Machine-learning estimates, not calculations

Formula & Method & Work of separation [J/m²] \\
\hline
Pnma Ca2GeO4(010) on Pna21 CdP2(110) & ML-predicted r2SCAN+rVV10 & 1.1 \\